Values estimated by a neural network (not first-principles results).

ML-HSE06+SOC predicts that the Ga0.5In0.5As/Al0.625Ga0.375As0.875P0.125 heterojunction, strained to ZnS0.5Te0.5 (110) (remark: this method failed a lab check) has a VBO (In0.5Ga0.5As relative to Al0.625Ga0.375As0.875P0.125) of 0.5 eV.
ML-HSE06+SOC predicts that the Ga0.4375In0.5625As/InP0.25As0.75 heterojunction, strained to AlAs (001) (remark: this method failed a lab check) has a VBO (In0.5625Ga0.4375As relative to InAs0.75P0.25) of 0.0 eV.
ML-HSE06+SOC predicts that the Zn0.6875Mg0.3125O/Ga0.75In0.25N heterojunction, strained to GaN (0001) (remark: this method failed a lab check) has a VBO (Mg0.3125Zn0.6875O relative to In0.25Ga0.75N) of -0.4 eV.
ML-HSE06+SOC predicts that the CdS/In0.875Al0.125As0.625P0.375 heterojunction, strained to InP (001) (remark: this method failed a lab check) has a VBO (CdS relative to In0.875Al0.125As0.625P0.375) of -1.2 eV.
ML-HSE06+SOC gives the GaP0.75As0.25/Al0.6875In0.3125P heterojunction, strained to GaP0.75Sb0.25 (001) (remark: this method failed a lab check) a VBO (GaAs0.25P0.75 relative to In0.3125Al0.6875P) of 0.6 eV.
ML-HSE06+SOC gives the Ga0.5In0.5As/In0.875Ga0.125As0.375P0.625 heterojunction, strained to GaAs (110) (remark: this method failed a lab check) a VBO (In0.5Ga0.5As relative to In0.875Ga0.125As0.375P0.625) of 0.2 eV.
ML-HSE06+SOC predicts that the Ga0.875Al0.125Sb/Ga0.375In0.625As heterojunction, strained to InP (110) (remark: this method failed a lab check) has a VBO (Al0.125Ga0.875Sb relative to In0.625Ga0.375As) of 0.8 eV.
ML-HSE06+SOC gives the Cd0.375Zn0.625S/Ga0.6875Al0.3125As heterojunction, strained to GaP (001) (remark: this method failed a lab check) a VBO (Zn0.625Cd0.375S relative to Al0.3125Ga0.6875As) of -1.5 eV.
ML-HSE06+SOC predicts that the Zn0.4375Cd0.5Mg0.0625S0.125Te0.875/Al0.1875In0.8125As heterojunction, strained to GaSb (110) (remark: this method failed a lab check) has a VBO (Zn0.4375Cd0.5Mg0.0625S0.125Te0.875 relative to In0.8125Al0.1875As) of -0.1 eV.
ML-HSE06+SOC predicts that the Cd0.9375Zn0.0625Se/Ga0.9375In0.0625Sb heterojunction, strained to In0.1875Al0.8125Sb (001) (remark: this method failed a lab check) has a VBO (Zn0.0625Cd0.9375Se relative to In0.0625Ga0.9375Sb) of -1.4 eV.
ML-HSE06+SOC predicts that Al0.1875Ga0.8125N/In0.1875Al0.5625Ga0.25N on In0.3125Al0.6875N(10−10) (remark: this method failed a lab check) has a VBO (Al0.1875Ga0.8125N relative to In0.1875Al0.5625Ga0.25N) of 0.1 eV.
ML-HSE06+SOC gives the Si0.6875Ge0.25Sn0.0625/Mg0.3125Zn0.6875Se heterojunction, strained to Si0.125Ge0.875 (001) (remark: this method failed a lab check) a VBO (Si0.6875Ge0.25Sn0.0625 relative to Zn0.6875Mg0.3125Se) of 1.3 eV.
ML-HSE06+SOC predicts that Hg0.4375Mg0.5625S0.5Se0.5/InAs on InP(001) (remark: this method failed a lab check) has a VBO (Hg0.4375Mg0.5625S0.5Se0.5 relative to InAs) of -1.2 eV.
ML-HSE06+SOC gives the Al0.75In0.25As0.375Sb0.625/In0.3125Ga0.6875As0.25Sb0.75 heterojunction, strained to InP (001) (remark: this method failed a lab check) a VBO (Al0.75In0.25As0.375Sb0.625 relative to In0.3125Ga0.6875As0.25Sb0.75) of -0.5 eV.
ML-HSE06+SOC predicts that GaAs/CdSe on GaAs(001) (remark: this method failed a lab check) has a VBO (GaAs relative to CdSe) of 0.6 eV.
ML-HSE06+SOC predicts that the In0.625Al0.375As0.6875P0.3125/Al0.75Ga0.25As0.375P0.625 heterojunction, strained to GaAs (110) (remark: this method failed a lab check) has a VBO (In0.625Al0.375As0.6875P0.3125 relative to Al0.75Ga0.25As0.375P0.625) of 0.5 eV.
ML-HSE06+SOC predicts that InP/AlAs0.8125Sb0.1875 on GaP0.875Sb0.125(110) (remark: this method failed a lab check) has a VBO (InP relative to AlAs0.8125Sb0.1875) of -0.1 eV.
ML-HSE06+SOC predicts that the Ge0.625Si0.375/Ge0.25Si0.75 heterojunction, strained to Si (001) (remark: this method failed a lab check) has a VBO (Si0.375Ge0.625 relative to Si0.75Ge0.25) of 0.4 eV.
ML-HSE06+SOC predicts that the Ga0.875In0.125Sb/GaSb0.875As0.125 heterojunction, strained to InP (001) (remark: this method failed a lab check) has a VBO (In0.125Ga0.875Sb relative to GaAs0.125Sb0.875) of 0.2 eV.
ML-HSE06+SOC gives the Ge0.1875Si0.8125/GaAs heterojunction, strained to Si (001) (remark: this method failed a lab check) a VBO (Si0.8125Ge0.1875 relative to GaAs) of -0.3 eV.
ML-HSE06+SOC gives the Al0.4375Ga0.5625P0.6875Sb0.3125/In0.125Al0.375Ga0.5As heterojunction, strained to GaAs0.125P0.875 (001) (remark: this method failed a lab check) a VBO (Al0.4375Ga0.5625P0.6875Sb0.3125 relative to In0.125Al0.375Ga0.5As) of 0.2 eV.
ML-HSE06+SOC predicts that MgS0.875Te0.125/In0.625Ga0.375As on Ge(001) (remark: this method failed a lab check) has a VBO (MgS0.875Te0.125 relative to In0.625Ga0.375As) of -1.7 eV.
ML-HSE06+SOC gives Hg0.25Mg0.75S0.75Se0.25/Zn0.3125Cd0.625Mg0.0625S on Hg0.1875Mg0.8125S(110) (remark: this method failed a lab check) a VBO (Hg0.25Mg0.75S0.75Se0.25 relative to Zn0.3125Cd0.625Mg0.0625S) of 0.0 eV.
ML-HSE06+SOC predicts that the GaSb/CdS0.25Se0.625Te0.125 heterojunction, strained to ZnTe (001) (remark: this method failed a lab check) has a VBO (GaSb relative to CdS0.25Se0.625Te0.125) of 1.3 eV.
ML-HSE06+SOC predicts that Al0.75Ga0.25P/AlAs on InP(001) (remark: this method failed a lab check) has a VBO (Al0.75Ga0.25P relative to AlAs) of -0.1 eV.
ML-HSE06+SOC gives the In0.375Al0.25Ga0.375Sb/ZnTe0.9375Se0.0625 heterojunction, strained to GaSb (110) (remark: this method failed a lab check) a VBO (In0.375Al0.25Ga0.375Sb relative to ZnSe0.0625Te0.9375) of 0.9 eV.
ML-HSE06+SOC gives Si0.0625Ge0.9375/Al0.5625Ga0.4375As0.75P0.25 on GaAs(001) (remark: this method failed a lab check) a VBO (Si0.0625Ge0.9375 relative to Al0.5625Ga0.4375As0.75P0.25) of 1.0 eV.
ML-HSE06+SOC predicts that the Cd0.8125Zn0.1875Te/Cd0.5Zn0.5Te heterojunction, strained to CdTe (001) (remark: this method failed a lab check) has a VBO (Zn0.1875Cd0.8125Te relative to Zn0.5Cd0.5Te) of -0.1 eV.
ML-HSE06+SOC predicts that In0.0625Al0.9375As0.0625P0.9375/GaAs on In0.3125Al0.6875P(001) (remark: this method failed a lab check) has a VBO (In0.0625Al0.9375As0.0625P0.9375 relative to GaAs) of -1.0 eV.
ML-HSE06+SOC predicts that the InP0.9375As0.0625/ZnTe0.5625S0.4375 heterojunction, strained to Ge (110) (remark: this method failed a lab check) has a VBO (InAs0.0625P0.9375 relative to ZnS0.4375Te0.5625) of 0.1 eV.
ML-HSE06+SOC predicts that the Ge0.65625Si0.34375/Al0.9375In0.0625P heterojunction, strained to Ge (001) (remark: this method failed a lab check) has a VBO (Si0.34375Ge0.65625 relative to In0.0625Al0.9375P) of 1.2 eV.
ML-HSE06+SOC predicts that InAs/Al0.6875Ga0.3125As0.4375Sb0.5625 on InP(001) (remark: this method failed a lab check) has a VBO (InAs relative to Al0.6875Ga0.3125As0.4375Sb0.5625) of 0.0 eV.